Approximate values from a learned model for real and hypothetical materials (not first-principles results).

We ran ML-DFT-r2SCAN on NbCoRhY [F-43m] and found that its plasma energy is 3.04 eV.

We ran ML-DFT-r2SCAN on an amorphous SiO2–HfO2 dielectric stack incorporating a layer of Be–V–O with cation fractions of 50% Be and 50% V (remark: a learned potential made the glass; this method failed a lab check; the HfO2 is largely crystalline) and found that its ΔV_th is -0.007 V.

We ran ML-r²SCAN+U on monoclinic SmPO4 and found that its enthalpy of formation is -3.31 eV per atom.

We ran ML-r²SCAN+rVV10 on a-Ge0.15Te0.47Se0.27S0.11 (remark: a learned potential made the glass) and found that its per-atom formation energy is -0.02 eV per atom.

We ran ML-DFT-r2SCAN on the interchange of one Si atom and one Hf atom in hafnon (HfSiO4) (charge: 0) and found that its antisite pair formation energy (nearby sites) is 7.86 eV.

When amorphous Co84P11W5 is calculated with ML-DFT-r2SCAN (remark: a learned potential made the glass), the per-atom formation energy is 0.03 eV per atom.

We ran an ML model of the study of adsorption in HSE06+D4 (starting from r²SCAN's structures) on orthorhombic Tl3Ta9Th2C2N3 (011) [C222_1, orthorhombic] and found that its ΔE_ads of H (HSE06-D4) is -1.25 eV.

We ran ML-G0W0 with spin-orbit coupling on orthorhombic SrSbO2Br [Cmcm, orthorhombic] and found that its predicted energy band gap is 4.86 eV.